Cd-Zn-Al compound Cd4ZnAl3 [R3]; ML-r2SCAN; ρ(300 K) 9.5 uOhm cm
Cu3 Sb4 Sc6 Zn1 Zr2 [Imm2]; ML-r2SCAN; ρ(300 K) 83 uOhm cm
As3 In4 Te1 [I-42m]; ML-r2SCAN; ρ(300 K) 48 uOhm cm
C2 Hf6 N5 [R-3m]; ML-r2SCAN; ρ(300 K) 28.9 uOhm cm
La-Sc-Co compound La2ScCo9 [P4/nmm]; ML-r2SCAN; ρ(300 K) 72 uOhm cm
titanium iron boride Ti18Fe6B7 [Cm]; ML-r2SCAN; ρ(300 K) 153 uOhm cm
Sc-Hf-In compound ScHfIn2 [P4/mmm]; ML-r2SCAN; ρ(300 K) 17.6 uOhm cm
Mg-Mn-Fe-Cu compound MgMnFe8Cu2 [Im-3m]; ML-PBEsol; ρ(300 K) 15.7 uOhm cm
cobalt palladium boride Co20Pd3B6 [Fm-3m]; ML-PBEsol; ρ(300 K) 39.8 uOhm cm
cerium thorium yttrium germanide CeThY4Ge4 [P4/mmm]; ML-r2SCAN; ρ(300 K) 83 uOhm cm
Ca9Al6Ge4Pt2 [Cmcm]; ML-r2SCAN; ρ(300 K) 92 uOhm cm
Ir-Fe compound Ir2Fe3 [P63/mmc]; ML-PBEsol + SOC; ρ(300 K) 41.7 uOhm cm
Gd-Rh-In compound GdRhIn [P-62m]; ML-PBEsol + SOC; ρ(300 K) 69 uOhm cm
Ti3SiC2 MAX phase; ML-r2SCAN; ρ(300 K) 18.3 uOhm cm
titanium zirconium nitride Ti4ZrN4 [C2/m]; ML-PBEsol; ρ(300 K) 36.3 uOhm cm
magnesium palladium sulfide MgPdS [F-43m]; ML-PBEsol; ρ(300 K) 47 uOhm cm
potassium platinum germanide K2Pt2Ge [Immm]; ML-r2SCAN; ρ(300 K) 24.9 uOhm cm
lanthanum copper germanide LaCuGe3 [P2/m]; ML-r2SCAN; ρ(300 K) 42.9 uOhm cm
Y-Zr-Al-Pd compound Y3Zr2Al5Pd10 [Fm-3m]; ML-r2SCAN; ρ(300 K) 60 uOhm cm
B4 N2 Ti1 [Imma]; ML-r2SCAN; ρ(300 K) 16.5 uOhm cm
La2 Se5 Sn1 Sr1 Zr2 [C2/m]; ML-PBEsol; ρ(300 K) 55 uOhm cm
Ga7 Ni15 Sb8 Si2 [C2/m]; ML-PBEsol + SOC; ρ(300 K) 23.1 uOhm cm
La-Ni-Cu-Au compound LaNi2CuAu2 [Cmmm]; ML-r2SCAN; ρ(300 K) 17.6 uOhm cm
MgTa9Ni3Hg3Te8 [P63/mmc]; ML-r2SCAN; ρ(300 K) 154 uOhm cm
TaNb3Sb4Mo8 [Cmcm]; ML-r2SCAN; ρ(300 K) 38.7 uOhm cm
Ac2 As1 Se1 [R-3m]; ML-PBEsol + SOC; ρ(300 K) 19.1 uOhm cm
S1 Si1 Zr1 [P4/nmm]; ML-r2SCAN; ρ(300 K) 20.7 uOhm cm
iron nickel silicide Fe2NiSi3 [P212121]; ML-r2SCAN; ρ(300 K) 55 uOhm cm
titanium vanadium boride Ti8VB18 [R-3m]; ML-r2SCAN; ρ(300 K) 9.3 uOhm cm
Ta-V-Ru-W compound TaV2RuW [P-4m2]; ML-PBEsol + SOC; ρ(300 K) 12.2 uOhm cm
H3 Si1 Tb2 [P-1]; ML-r2SCAN; ρ(300 K) 44.1 uOhm cm
In5 Si1 Yb1 [P4/mmm]; ML-PBEsol + SOC; ρ(300 K) 19.9 uOhm cm